# Surrogate-model predictions for real and hypothetical materials (not first-principles results)

According to ML-HSE06, RaVF6 (space group C2/m) has an electronic permittivity of 2.44.
At the ML-HSE06 level, Ba2NiV2O8(OH) (space group P21/m) shows an electronic permittivity of 3.83.